Surrogate-model predictions

Task: estimate the ML-HSE06 result for a nearest-neighbor pair of N replacing an O atom and K substituting for Hf in monoclinic HfO2 (remark: shallow levels aren't counted).
Answer: thermodynamic charge transition level (+2/+1) from the valence band 1.52 eV